These calculated values have been blurred a little, so none is exact

Calculations on the Cl interstitial with charge +1 in Si (Fd-3m) (diamond-cubic) with approximate r2SCAN (remark: The program warned of excitonic_instability at the lowest form or on the highest hop, so an electronic state may not be the lowest; At the highest saddle the closed shell isn't the lowest electronic state) yield a long-range migration barrier (in all three dimensions) of 2.09 eV.
Calculations on Cl_Te–V_Te pair, q = +1 in zinc-blende CdTe with approximate HSE06 (remark: The lowest form's or the saddle's largest moves, in the smaller cell and then in HSE06, add up to over 0.8 Å, so HSE06's value is less sure) yield a rate-limiting migration barrier (in all three dimensions) of 1.86 eV.
Calculations on substitutional C on the O sublattice diffusing with a O vacancy with charge 0 in GeO2 (α-quartz, unpaired electrons: 2) with approximate r2SCAN yield a migration barrier (in all three dimensions) of 2.67 eV.
With approximate HSE06, we obtain for the Ga interstitial in the +3 charge state in Al2O3 (corundum) a diffusion barrier (in all three dimensions) of 2.83 eV.
With approximate r2SCAN, we obtain for Co(Ti) diffusing via V(Ti) in TiSi2 (Fddd) (C54) (remark: The search reached its limit of time before it had tried every likely hop, so a lower path is likelier than usual) a migration energy (along [1 -1 0]) of 4.46 eV.
Calculations on interstitial Ti atoms with charge +4 in LaAlO3 (R-3c) (rhombohedral) with approximate r2SCAN (remark: In r2SCAN a form with the displaced host atom further from the guest, or the host further rearranged, lies up to 0.3 eV below the lowest compact form) yield an energy barrier for diffusion (excluding formation) (in all three dimensions) of 2.6 eV.
With approximate r2SCAN, we obtain for Pt(i), q = 0 in ZrSiO4 (zircon-type) a migration barrier (along [0 0 1]) of 0.81 eV.
Calculations on C atom at an interstitial site in the 0 charge state in AlAs (F-43m) (zinc-blende, unpaired electrons: 2) with approximate r2SCAN (remark: The search reached its limit of time before it had tried every likely hop, so a lower path is likelier than usual; If the spin changes on the way, to 0 unpaired electrons, the barrier in r2SCAN could be as low as 0.93 eV; If the spin changes on the way, to 0 unpaired electrons, the barrier in HSE06 could be as low as 0.80 eV) yield a migration barrier (in all three dimensions) of 1.71 eV.
With approximate HSE06, we obtain for the interstitial Ta atom with charge +2 in garnet Y3Al5O12 (unpaired electrons: 1) (remark: By the program's test, r2SCAN's top is a crossing of two electronic states, and not a smooth saddle) a migration barrier (in all three dimensions) of 1.42 eV.
Calculations on interstitial W atoms carrying total charge +6 in hafnon, HfSiO4 with approximate HSE06 yield a hopping barrier for long-range diffusion (along [0 0 1]) of 1.59 eV.
Calculations on Br in interstitial configuration with charge -1 in SiGe, ordered as zinc blende (the real alloy is random) with approximate r2SCAN yield a hopping barrier for long-range diffusion (in all three dimensions) of 0.73 eV.
With approximate r2SCAN, we obtain for As on interstitial sites carrying total charge -1 in ZnS (zinc-blende) a migration barrier (in all three dimensions) of 0.55 eV.
Calculations on Cu migration by the vacancy mechanism in MgO (Fm-3m) (rock-salt, on Mg's site, paired with a vacancy of Mg, charge -2, unpaired electrons: 1) with approximate r2SCAN (remark: The lowest form has the vacancy as far from the guest as the definition allows, so they may repel, and be kept together only by the definition) yield an activation energy for migration (in all three dimensions) of 2 eV.
Calculations on Si_In bound to a nearest-neighbour In vacancy carrying total charge -2 in In2O3 (Ia-3) (bixbyite) with approximate HSE06 yield a diffusion barrier (in all three dimensions) of 1.99 eV.
With approximate r2SCAN, we obtain for Ni-site Cu with an adjacent Ni vacancy in Ni (fcc) a migration enthalpy (in all three dimensions) of 0.89 eV.
Calculations on Sn_int(+4) in rutile TiO2 with approximate r2SCAN yield a diffusion barrier (along [1 0 0]) of 1.18 eV.